Estimates for ideal, clean interfaces

Formula  Theory  Remark  Work of separation [J/m²]
TcP3(100) covered by SrMoO4(101)  ML-estimated r2SCAN+rVV10  -  0.46
ZnSb(100) covered by TiSi2(010) [Cmcm]  ML-estimated r2SCAN+rVV10  this method failed a lab check: work of separation  1.62
HfSi2(101) with a Sc(0001) overlayer  ML-estimated r2SCAN+rVV10  this method has passed no lab check, and failed one on pairs that react  3.18
TiSi2(001) [Cmcm] covered by YSi(010)  ML-estimated r2SCAN+rVV10  -  1.93
Cs(100) covered by NdSe(100)  ML-estimated r2SCAN+rVV10  -  0.34
Pm-3m LaB6(111) on Fm-3m Co2MnSi(111)  ML-estimated r2SCAN+rVV10  -  2.93
RuSb2(010) covered by Li2Se(110)  ML-estimated r2SCAN+rVV10  -  0.68
HfN(110) with an Au(001) overlayer  ML-estimated r2SCAN+rVV10  this method has passed no lab check, and failed one on pairs that react  3.05
Cr5B3(101) covered by Hf(10-11)  ML-estimated r2SCAN+rVV10  -  5.33
HfB2(0001) covered by ThNi2(10-10)  ML-estimated r2SCAN+rVV10  -  5.33
MgGeAs2(110) covered by BiInO3(100)  ML-estimated r2SCAN+rVV10  -  1.39
NiAs(10-10) covered by VTc(100)  ML-estimated r2SCAN+rVV10  -  3.91